Estimates, from a fitted model

compound | ML-estimated atomic volume [Å³ per atom]
Ba3Np3NdS25Ge6 | 24.9
ThRb2Ag2S4 (P4_2/mcm, tetragonal) | 27.0
Rb2UAs2O9 | 17.68
ThIn5Pt | 23.8
RbUPO7 | 17.11
RbYU2O8 (C2/c, monoclinic) | 15.28
UCdTlO4 | 16.15
Ce2ThCu4Ge5 | 18.95
U2ClN2F9 (Pnma) | 17.52
Zn3Pu | 18.46
MnPo | 28.2
K2UMoBr2O12 (P2_1/c, monoclinic) | 16.76
U3Ge5Se | 20.8
K6Np24CuSe26Cl (Pm-3m, cubic) | 26.7
HoPo0.9Se0.1 | 29.7
GdUTl2Te4Cl3 | 31.6
Rb2U3Br4O20 | 17.01
UPr2Se2O10 | 14.83
NpAgTeO5 (P2_1/c, monoclinic) | 15.17
UP3O2F17 | 14.86
Cs3USi5S5N5O2 | 21.2
Th2P | 26.2
CsEu2UO6 | 16.22
H3VU3O13 | 13.80
Li4Th2Te3O15 | 11.69
AmI3 | 38.4
UP2O9 | 14.95
K2Sr4USi4O16 | 15.11
Na3USbO6 | 14.63
Ba2Na2USe4O2 | 25.2
K6Th2ZnS2O6 (Cc, monoclinic) | 20.6
Th5Mn2Ni2H14Cl4 | 13.20